Predictions of a model fitted to DFT for known or invented materials (not simulated directly).

PdPt2Au (#166) by ML-DFT (r2SCAN) -> hyperbolic window width 0.00 eV